Estimates, from a fitted model

# ML-estimated atomic volume [Å^3]; ML-estimated point of fusion [K]; ML-estimated thermal conductivity [W/(m K)]
AsBrNa6O5 | 15.79 1211 1.93
FeNaO6Ti2 | 10.83 1630 3.56
P21/c Sr2LaSbO6 | 14.91 2328 2.08
Ge0.98Si0.02O2 | 12.09 1373 21.5
Ag2Eu6Sn5Tb2 | 29.5 1452 1.20
NdOSY | 19.17 2181 16.8
orthorhombic Si5Zr6 (Ibam, #72) | 17.92 2491 18.3
K2Mo2N11P2 | 15.22 970 4.51
Pbam Tm4S3O4 | 16.14 1873 3.68
As3Cs2 | 39.1 894 0.75
IMnS2Sb | 25.4 931 0.99
SrBPd3 | 15.75 1444 27.5
SmRb3Ga3B12IO12 | 16.27 1315 2.53
Na5P2Sn4 | 27.0 790 1.30
Cr2NbTe4 | 24.1 1282 1.50
S4H6C8N3O2Br | 13.30 512 2.03
H3C4S2ClO3 | 13.35 404 1.94
As2Rb2S9Sn | 27.2 751 0.83
Zr1.9Nb0.1Ta2S7 | 19.83 1768 3.35
Ta4FeO11 | 11.62 1964 2.83
BaC2F6S6Se2 | 20.9 411 0.86
CsHMo4O16Pt2 | 15.09 1040 2.03
CCaCu | 17.03 1374 5.9
B3Bi2Li3O9 | 11.45 1126 1.86